Estimates, from a fitted model

For each compound: ML-estimated optical dielectric constant; ML-estimated volume per atom [Å³/atom]; ML-estimated fundamental band gap [eV]
Zn0.94Mn0.06Se: 6.1 22.8 2.7
Cs2S9: 4.0 30.4 2.4
Al3.6Ga0.4Bi2O9: 3.9 11.86 3.3
AgAuS2: 10 20.1 0.9
La(GaO2)3: 3.7 12.51 4.6
LaAlS3: 6.9 21.0 2.9
Ge3(BO3)4 [I-43d, no. 220]: 2.6 12.04 5.8
phosphorus(III) fluoride: 1.9 17.53 7.7
AgLi3GeO4: 3.1 11.27 3.7
Ga4Mo3S12: 7.6 20.7 1.6
MnBi0.1Sb1.9Te4: 30 30.4 0.17
AgF0.95H0.05: 3.1 14.81 2.9
NaSn2O5: 3.4 12.53 3.7
Eu6Ga5P9: 11 23.5 0.79
Ho0.5Bi1.5O3: 5.5 16.14 2.7
PbS0.9Se0.1: 18 26.4 0.45
CdIn2SnAs4: 13 27.8 0.27
V2S3O8: 3.6 13.11 2.1
Ti3BeSe7: 12 21.0 0.31
K3I4Br: 3.2 42.6 3.0
Sb1.25As0.75O3: 4.3 16.40 3.6
In0.18Ga0.82N: 5.3 12.10 2.7
Ga0.44Al0.56N: 4.5 10.86 4.7
EuTaO4: 4.4 12.57 4.4
Cd0.77Zn0.23O: 5.1 12.38 2.5
B0.608C0.032In0.13Ga0.23N: 4.3 10.03 4.0
CuBr0.8I0.2: 4.3 24.3 2.9
H2PdO2: 4.5 9.07 2.0
BeTe0.94Se0.06: 6.7 21.9 2.8
Cd0.9Sr0.1O: 4.9 13.78 2.6
CaTm2Cr2Sb2O12: 4.1 11.57 2.6
TbAl0.2Fe0.8O3 [Pnma, no. 62]: 4.9 11.45 2.2